According to ML-r2SCAN+rVV10, melt-quenched amorphous 64.2Ta2O5·24.5Al2O3·11.3TiO2 (remark: a learned potential made the glass) has an average cation coordination of 5.29.
At the ML-r2SCAN shifted to the HSE06 gap level, Ca4HoO(BO3)3 in I-4, #82 shows a photon energy at which the direct absorption coefficient reaches 10 μm⁻¹ of 7.60 eV.
According to ML-r²SCAN, Sc3Mn2Pd in P4/mmm, #123 has a C66 of 42.1 GPa.
According to ML-r2SCAN+rVV10, Cs2CdAg2ClF5 in P3m1, #156 has a C33 of 60 GPa.
According to ML-r2SCAN+U, Ca6TiO8 in Fm-3m, #225 has a mass-specific isochoric heat capacity at 298 K of 0.729 J/(g K).
According to ML-r2SCAN+rVV10, K4BrClF2 in P2/m, #10 has an energy separation to the next conduction band of 1.50 eV.
According to ML-r²SCAN, Sr4FeSi5O18 in Pm, #6 has a maximum atomic magnetic moment μ_max of 3.15 μ_B.
At the ML-r²SCAN level, Ba2InPt in Amm2, #38 shows a ρλ product along the least favorable axis of 47.4 ×10⁻¹⁶ Ω m².
According to ML-r²SCAN, Ru5Cu6 in C2/m has a net magnetization of 0.000 μB/atom.
According to ML-r²SCAN, Na3ZnS2 in R-3c, #167 has a R (below E_g) of 0.104.
At the ML-r2SCAN+rVV10 shifted to the HSE06 gap level, CdTe in Pmmn, #59 shows a refractive index n in the crystallographic c direction at λ = 589 nm of 3.03.
According to ML-r2SCAN+rVV10, Sn2Pb3I3Br2 in Cmc21, #36 (temperature: 300 K) has an upper cut-off frequency enclosing 50% of the integrated spectral thermal conductivity κ(ω) of 18.1 cm^-1.
According to ML-r2SCAN+rVV10, a-Al68Mo32 (mass density 2.351 g cm⁻³) (remark: a learned potential made the glass) has a mean bond distance of 2.421 Å.
According to ML-r²SCAN, Sc3Co3Ni7B3Pt8 in Cmc21, #36 has a transport spin polarization P_t of 32 %.
At the ML-r²SCAN level, CaCuON in P4/nmm, #129 shows a reflectance (λ = 450 nm) of 27.2 %.
According to ML-r2SCAN+rVV10 and r2SCAN, K2Zn2In4SbAs2P3 in Ima2, #46 has a polaron effective mass m_p* (holes) of 0.45 m0.
According to ML-r2SCAN+rVV10, Rb2HfI6 in Fm-3m, #225 has a mean vibrational frequency of 72.1 cm^-1.
At the ML-r²SCAN level, Be3Pd in I-4, #82 shows a product of electrical resistivity ρ and carrier mean free path λ of 14.7 ×10⁻¹⁶ Ω m².
According to ML-r²SCAN, Ba2H2S in P-3m1 has an effective mass of conduction electrons within the a–b plane of 0.61 m0.
At the ML-r2SCAN+U level, LaCrTeO6 in P-31c shows a linear pressure coefficient of E_g of 20 meV/GPa.
At the ML-r2SCAN with HSE06's shift level, amorphous Fe88La8Sc4 oxide (remark: a learned potential made the glass; this method failed a lab check) shows an index of refraction at 633 nm of 2.069.
According to ML-r2SCAN+U, Ca6MgW4O18 in P1, #1 has a linear pressure coefficient of E_g of -8 meV/GPa.
At the ML-r2SCAN+rVV10 with HSE06 band edges level, the P(Se) defect in CdSe in F-43m, #216 (at the defect's most favorable μ limit) (remark: further charges may be stable) shows a ΔE_f(q = -1) with the Fermi energy at the VBM of 1.72 eV.
According to ML-r2SCAN+U, Ru2O5 in Pba2 has a maximum atomic magnetic moment μ_max of 1.18 μ_B.
At the ML-r2SCAN+rVV10 level, PdAs2S7 in Fddd shows a universal anisotropy index (5G_V/G_R + K_V/K_R − 6) of 2.80.
At the ML-r²SCAN level, V2Ti2C3 in R-3m, #166 shows a maximum atomic magnetic moment μ_max of 0.252 μ_B.
At the ML-HSE level, AgV2GeF8 in P-1, #2 shows a n_max − n_min of 0.559.
According to ML-GGA-PBEsol, Cs2Mo4Pu2Ge5Se7 in C2/c, #15 has a DOS at E_F of 0.418 per eV per atom.
According to ML-r²SCAN, CaRuAl4Si2 in P4/mmm, #123 has a Pugh's ratio B/G of 1.79.
According to ML-r2SCAN+rVV10 and PBEsol, Gd4Cd4Au4Se3S9 in Cm, #8 has an electronic part of the polarisability (α_el) of 72 Å³ per formula unit.
According to ML-r2SCAN+rVV10 shifted to the HSE06 gap, Ba2MnTe2F2 in P-4m2, #115 has a predicted absorption onset energy minus bandgap of 0.295 eV.
At the ML-r2SCAN+rVV10 level, MgPd3Te8 in P-3m1 shows a cohesive energy per atom with spin-orbit coupling (SOC) of 3.20 eV per atom.